Machine-learning estimates, not calculations

crystal & system & method & result \\
\hline
tetragonal ZrO2 & Ni_int with charge 0 & ML-estimated r2SCAN & kinetic barrier to long-range diffusion 1.33 eV \\
SiC & Na_C with a neighbouring V_C in the +1 charge state, 4H & ML-predicted HSE06 & diffusion barrier 4.63 eV \\
zinc-blende ZnTe & 0 state of interstitial C & ML-estimated r2SCAN & long-range migration barrier 0.56 eV \\
polar orthorhombic HfO2 & W on interstitial sites in charge state +1 & ML-estimated HSE06 & migration barrier 2.72 eV \\
wurtzite ZnO & Si(i) in charge state +2 & ML-r2SCAN & migration energy 0.93 eV \\
CdTe & +3 state of In atom at an interstitial site, zinc-blende & surrogate r2SCAN & long-range migration barrier 0.98 eV \\
quartz-type GeO2 & mobile interstitial H with charge -1 & estimated HSE06 & kinetic barrier to long-range diffusion 0.64 eV \\
bixbyite Sc2O3 & vacancy-mediated Ta_Sc (V_Sc partner) carrying total charge -1 & ML-HSE06 & migration energy 3.5 eV \\